Estimates, from a fitted model

Pb0.9462Ge0.0498S0.966I0.038 is described by an ML-estimated enthalpy of formation ΔH_f of -0.48 eV/atom. Actually the ML-estimated formation enthalpy of Eu3Tl3Ga2Se9 is -1.14 eV per atom.